- tetragonal ruthenium tungsten silicide Ru₂WSi (I4/mmm): ML-r2SCAN predicted bandgap 0.0 eV
- rhombohedral ordered ScSe₀.₈S₀.₂ (R3̄m): ML-r2SCAN+rVV10, quasi-harmonic to first order direction-averaged linear expansion coefficient αL(300 K) computed with the r2SCAN functional 14 ppm/°C
- rhombohedral rubidium titanium tungsten oxide Rb₂TiW₃O₁₂ (R3̄m): ML-HSE06 predicted bandgap 3.7 eV
- bilayer HfTe2: ML-r2SCAN+rVV10 (remark: this method failed a lab check) interfacial work of separation 0.31 J m⁻²
- non-crystalline Se-Te-As-Si (25 at.% Te, 20 at.% As and 20 at.% Si, balance Se): ML-r2SCAN+D3 (remark: a learned potential made the glass) formation energy per atom (ΔEf) -0.1 eV atom⁻¹
- MgS₀.₃₁₂₅Se₀.₅Te₀.₁₈₇₅/Si₀.₉₆₈₇₅Sn₀.₀₃₁₂₅ heterostructure, strained to Hg₀.₂₅Mg₀.₇₅S (110): ML-HSE06 with spin–orbit coupling (remark: this method failed a lab check) conduction band offset ΔEc (positive if lower in the first layer) -0.6 eV
- hexagonal O₂S₃Se₂Sn₃ (P6̄m2), Se self-interstitial, in the growth limit that most favours this defect: ML-r2SCAN+rVV10 with HSE06 band edges (remark: further charges may be stable) formation energy with the Fermi level at midgap 0.9 eV
- monoclinic magnesium aluminum telluride Mg₄Al₂Te₇ (Cc): ML-B3LYP (remark: without LO-TO splitting) highest Γ-point phonon frequency 347 1/cm
- monoclinic C₉ClIMg₁₀N₁₈ (P2/m): ML-r2SCAN+rVV10 predicted bandgap 3.4 eV
- rhombohedral copper magnesium tin sulfide Cu₂MgSn₃S₈ (R3̄m): ML-r2SCAN high-frequency dielectric constant ε∞ 9
- non-crystalline Mg₁₇.₂Si₁₄.₄Ta₈.₄O₄₆.₂N₁₃.₈: ML-r2SCAN (remark: a learned potential made the glass) formation energy per atom (ΔEf) -2.5 eV atom⁻¹
- monoclinic ordered BeTe₀.₅Se₀.₅ (Cm), Te self-interstitial, in the growth limit that most favours this defect: ML-r2SCAN with HSE06 band edges (remark: further charges may be stable) formation energy with the Fermi level at midgap 4.3 eV
- Li(100) (Im3̄m)/Ca₄Sb₂O(001) (I4/mmm) interface: ML-r2SCAN+rVV10 with HSE06 band edges (remark: this method failed a lab check) Schottky barrier Φn 0.0 eV
- orthorhombic iridium silver boride IrAgB (Fdd2): ML-r2SCAN intrinsic resistivity at 300 K 28 μΩ-cm
- trigonal Ge₂O₇Pb₂Rb₂ (P3̄m1), temp. 300 K: ML-r2SCAN lattice thermal conductivity without isotope scattering 1.5 W/mK
- Pb(001) on TeO2(100) (paratellurite structure): ML-r2SCAN+rVV10 with HSE06 band edges Schottky barrier Φn 1.6 eV